Estimates for ideal, clean interfaces

crystal	method	remark	work of separation [J/m²]
P6/mmm LaGa2(10-12) on P63/mmc NbSe2(0001)	surrogate r2SCAN+rVV10	-	1.6
Pbcn Mo2C(101) on P6/mmm NdGa2(0001)	surrogate r2SCAN+rVV10	-	3.46
Cr(110) on rutile-structured RuO2(110)	surrogate r2SCAN+rVV10	this method has passed no lab check, and failed one on pairs that react	4.23
Li(110) on MgF2(101) (rutile structure)	surrogate r2SCAN+rVV10	this method failed a lab check: a work of adhesion's change between two substrates	0.74
Im-3m Mo(110) on P21/m Ir4Si5(100)	surrogate r2SCAN+rVV10	-	3.66
cubic TbHg(110)/monoclinic CuAl(10-1)	surrogate r2SCAN+rVV10	-	2.27
Pm-3m ScAl3(111) on Fm-3m CoSi2(111)	surrogate r2SCAN+rVV10	-	2.61
orthorhombic KAuO2(001)/cubic YNiSb(110)	surrogate r2SCAN+rVV10	-	0.4
cubic FeRh(100)/cubic Li(100)	surrogate r2SCAN+rVV10	-	2.68
Fm-3m Al(100) on P312 SrGeTeO6(11-22)	surrogate r2SCAN+rVV10	this method failed a lab check: work of separation	1.91
cubic Pb(111)/cubic ThP(100)	surrogate r2SCAN+rVV10	-	0.98
cubic ZrRu(100)/cubic MgAl2O4(100)	surrogate r2SCAN+rVV10	this method failed a lab check: work of separation	2.82